Estimated by a model fitted to DFT

Calculations on a rhombohedral KDyS<sub>2</sub>(0001)/rhombohedral RbLaSe<sub>2</sub>(0001) stack with ML-estimated r2SCAN+rVV10 yield a work per unit area to separate the interface into two free surfaces of 0.83 J/m^2.

Calculations on I41/amd MoB(001) on P21/m Zn3Mo2O9(101) with ML-estimated r2SCAN+rVV10 (remark: this method failed a lab check: work of separation) yield a work per unit area to separate the interface into two free surfaces of 1.13 J/m^2.

Calculations on Fd-3m LaRh2(100) on Pnma Cr3C(011) with ML-estimated r2SCAN+rVV10 yield a work per unit area to separate the interface into two free surfaces of 3.88 J/m^2.

Calculations on a cubic V<sub>3</sub>Ge(100)/hexagonal Pd<sub>2</sub>Ge(10-10) stack with ML-estimated r2SCAN+rVV10 yield a work per unit area to separate the interface into two free surfaces of 3.83 J/m^2.

Calculations on a hexagonal Ti(10-10)/cubic GaSb(100) stack with ML-estimated r2SCAN+rVV10 (remark: this method failed a lab check: work of separation) yield a work per unit area to separate the interface into two free surfaces of 2.88 J/m^2.

With ML-estimated r2SCAN+rVV10, we obtain for P6/mmm NbAu2(11-20) on P63/mmc RhTe(10-10) a work per unit area to separate the interface into two free surfaces of 2.22 J/m^2.

Calculations on a cubic Cs<sub>2</sub>TeCl<sub>6</sub>(110)/cubic Cs<sub>2</sub>PbCl<sub>6</sub>(110) stack with ML-estimated r2SCAN+rVV10 yield a work per unit area to separate the interface into two free surfaces of 0.3 J/m^2.

With ML-estimated r2SCAN+rVV10, we obtain for a tetragonal ZrAl<sub>3</sub>(001)/tetragonal ThOSe(001) stack (remark: this method failed a lab check: work of separation) a work per unit area to separate the interface into two free surfaces of 1.01 J/m^2.

With ML-estimated r2SCAN+rVV10, we obtain for an orthorhombic Ag<sub>2</sub>BaSnS<sub>4</sub>(010)/trigonal CaSb<sub>2</sub>O<sub>6</sub>(10-11) stack a work per unit area to separate the interface into two free surfaces of 0.57 J/m^2.

Calculations on P63/mmc Co(10-10) on Fm-3m NiSi2(110) with ML-estimated r2SCAN+rVV10 yield a work per unit area to separate the interface into two free surfaces of 3.59 J/m^2.

With ML-estimated r2SCAN+rVV10, we obtain for a tetragonal TiH<sub>2</sub>(101)/hexagonal Be(0001) stack a work per unit area to separate the interface into two free surfaces of 2.5 J/m^2.

Calculations on Pnnm CuSe2(010) on Cmc21 WP2(010) with ML-estimated r2SCAN+rVV10 yield a work per unit area to separate the interface into two free surfaces of 1.11 J/m^2.